Machine-learning estimates, not calculations

{"compound": "β-Ga2O3", "system": "Si substituting for Ga next to a Fe atom at an interstitial site", "method": "ML-predicted HSE06", "binding energy (positive if they attract) (between neutral defects) [eV]": -0.07}
{"compound": "4H-SiC", "space_group": "P63mc", "system": "F_C substitutional defect adjacent to Cl substituting for C", "method": "ML-estimated HSE06", "binding energy (positive if they attract) (Cl_C(+2) + F_C(+1) → Cl_C–F_C(+3)) [eV]": 0.51}